At the ML-HSE06 + spin-orbit coupling level, the junction between GaSb₀.₅As₀.₅ and Ga₀.₇₅In₀.₂₅As, (110) orientation, at the in-plane lattice constant of InAs (remark: this method failed a lab check) shows a conduction band lineup (In₀.₂₅Ga₀.₇₅As measured from GaAs₀.₅Sb₀.₅) of -0.4 eV.

At the ML-HSE06 + spin-orbit coupling level, the junction between GaSb₀.₇₅As₀.₂₅ and Al₀.₀₆₂₅Ga₀.₉₃₇₅As₀.₀₆₂₅Sb₀.₉₃₇₅, (001) orientation, at the in-plane lattice constant of GaAs (remark: this method failed a lab check) shows a conduction band lineup (Al₀.₀₆₂₅Ga₀.₉₃₇₅As₀.₀₆₂₅Sb₀.₉₃₇₅ measured from GaAs₀.₂₅Sb₀.₇₅) of 0.0 eV.